Surrogate-model predictions

Sm(0001)/CoSn(20-21) interface; ML-estimated r²SCAN+rVV10; work per unit area to separate the interface into two free surfaces: 2.91 J/m^2